Properties predicted by machine learning for real and hypothetical materials.

ML-r²SCAN+rVV10 gives the Rh(001)/PtSi(111) interface (remark: this method failed a lab check) an interfacial work of separation of 4.27 J/m^2.
ML-r²SCAN+rVV10 gives Na(110) on MgWO4(−111) (wolframite structure) (remark: this method failed a lab check) an interfacial work of separation of 0.90 J/m^2.
ML-r²SCAN+rVV10 predicts that TiAl(101) on BeO(11−20) (wurtzite structure) (remark: this method failed a lab check) has an interfacial work of separation of 0.82 J/m^2.
ML-r²SCAN+rVV10 gives the Rh(111)/β-gallia-structured Ga2O3(010) interface (remark: this method failed a lab check) an interfacial work of separation of 2.15 J/m^2.
ML-r²SCAN+rVV10 gives the Zr(0001)/Mo-terminated SrMoO3(001) interface (remark: this method failed a lab check) an interfacial work of separation of 3.60 J/m^2.
ML-r²SCAN+rVV10 gives the Pt(001)/B-terminated NbB2(0001) interface (remark: this method failed a lab check) an interfacial work of separation of 4.50 J/m^2.
ML-r²SCAN+rVV10 gives V(110) on Na2O(111) (antifluorite structure) (remark: this method failed a lab check) an interfacial work of separation of 0.59 J/m^2.
ML-r²SCAN+rVV10 gives the Os(0001)/Ni2B(112) interface (remark: this method failed a lab check) an interfacial work of separation of 4.80 J/m^2.
ML-r²SCAN+rVV10 gives the Cu(001)/RuB2(110) interface (remark: this method failed a lab check) an interfacial work of separation of 3.55 J/m^2.
ML-r²SCAN+rVV10 gives the CuZn(110)/CaMoO4(112) interface (remark: this method failed a lab check) an interfacial work of separation of 0.58 J/m^2.
ML-r²SCAN+rVV10 gives W(110) on CoSi2(111) (fluorite structure) (remark: this method failed a lab check) an interfacial work of separation of 4.57 J/m^2.
ML-r²SCAN+rVV10 predicts that the Tl(0001)/LaOBr(001) interface (remark: this method failed a lab check) has an interfacial work of separation of 0.26 J/m^2.
ML-r²SCAN+rVV10 gives the Rh(001)/Al2SiO5(101) interface (remark: this method failed a lab check) an interfacial work of separation of 1.11 J/m^2.
ML-r²SCAN+rVV10 gives the Zr(0001)/Mg-terminated KMgF3(001) interface (remark: this method failed a lab check) an interfacial work of separation of 0.84 J/m^2.
ML-r²SCAN+rVV10 predicts that the RuAl(110)/HfC(110) interface (remark: this method failed a lab check) has an interfacial work of separation of 4.42 J/m^2.
ML-r²SCAN+rVV10 gives the Mo(110)/ReO3(110) interface (remark: this method failed a lab check) an interfacial work of separation of 2.85 J/m^2.